Surrogate-model predictions

HfO$_{2}$ (space group Pca2$_{1}$), arsenic-tin pair (As$_{\mathrm{O}}$–Sn$_{\mathrm{Hf}}$)
functional: ML-predicted hybrid DFT (HSE06)
remark: shallow levels aren't counted
(5+/3+) defect level above the top of the valence band: 1.62 eV